# Output of a DFT surrogate (not calculations)

C2CsLaO6 in C2/c, La interstitial (La(i)), under the most favorable growth conditions for the defect; ML-r2SCAN with HSE06 band edges (remark: further charges may be stable); E_form (EF at midgap): 4.45 eV
Si2Y3 in P4/mbm, Si vacancy migration, path: the easiest; ML-r2SCAN on a learned potential's paths; diffusion energy barrier: 1.60 eV